Estimated by a model fitted to DFT

estimated r2SCAN+rVV10 run on Cd(0001)/polar orthorhombic hafnia-structured HfO₂(100) stack (remark: this method failed a lab check: a work of adhesion's change between two substrates) finished: work of separation = 0.55 J m-2